Calculated results with some random noise added

We ran approximate HSE06 on the C_O-Zn_Al complex in α-Al2O3 (remark: C_O–Zn_Al(+5) may not be converged; the host may rearrange around C_O–Zn_Al(+5); C_O(+6) may not be converged) and found that its complex binding energy with E_F at the valence band's top is 1.49 eV.